Keep in mind that the ML-estimated Poisson's ratio of CdCsPS3 is 0.24.

AuLa4KO8? ML-estimated atomic volume is 16.15 Å^3.

The ML-estimated Vickers hardness H_V of Hf2Fe0.2F0.8 is 2.71 gigapascals (room temperature).

Co1.7Fe0.3CrN; ML-estimated characteristic Debye temperature; 390 kelvin

Sn5CoLa? ML-estimated average volume per atom is 23.6 Å³.

Ba1.98Ta0.02GeS2Se2 (room temperature) — ML-estimated band gap: 2.51 eV

Hint: Zr2La2I6Br5 has an ML-estimated high-frequency permittivity of 5.4.

yeah Mn3O0.7N1.25 has an ML-estimated enthalpy of formation of -0.81 eV/atom

La5.7Pr0.3NiGe2S14 displays an ML-estimated forbidden gap of 1.80 electron volts.

Here we consider Hf0.63Zr0.37Al, which has an ML-estimated Debye temperature Θ_D of 373 K.

# room-temperature ML-estimated elastic constant C12 for Zr3.37Sn0.63
value = '55 GPa'

The ML-estimated volume per atom of Co2Ga9 is of order 15.57 Å³ per atom.

The room-temperature ML-estimated polycrystalline Young's modulus in Nb0.85Ti0.15B0.88 is 464 GPa.

The ML-estimated formation enthalpy per atom of NdH3S3 is -1.01 eV per atom.

The ML-estimated thermal conductivity λ of NbF4 is 5.0 W/(m K).

props['GdLiSe2']['ML-estimated band gap'] = '2.82 eV'